# Properties predicted by machine learning for known or invented materials (not first-principles results)

When the AlGaAs (Al content 37.5%)/InGaAs (In content 50%) interface (substrate: GaAs(110)) is calculated with ML-HSE06 + spin-orbit coupling (remark: this method failed a lab check), the CBO (In₀.₅Ga₀.₅As − Al₀.₃₇₅Ga₀.₆₂₅As) is -0.59 eV.
We ran ML-r2SCAN meta-GGA on Au3 Ba3 Mn6 Y3 Zn8 in Pm, #6 and found that its modulus of rigidity (G) is 23.4 GPa.
When Cu1 Hg1 Ni2 in P4/nmm, #129 is calculated with ML-r2SCAN meta-GGA, the modulus of rigidity (G) is 32.3 GPa.
We ran ML-r²SCAN+rVV10 on As4 B1 Nb1 Te2 in P-6, #174 and found that its estimated energy band gap is 0.23 eV.